Values estimated by a neural network for known or invented materials.

Compound & Symmetry & System & Theory & Remark & Midgap formation energy [eV] \\
\hline
NaLiTaAgTe4 & No. 123 & lithium vacancy, at the chemical potential limit most favorable to the defect & ML-r2SCAN+rVV10 with HSE06 band edges & further charges may be stable & 0.30 \\
Cd2TeSe & No. 122 & substitutional bismuth impurity at the tellurium site, at the chemical potential limit most favorable to the defect & ML-r2SCAN+rVV10 with HSE06 band edges & further charges may be stable & 1.21 \\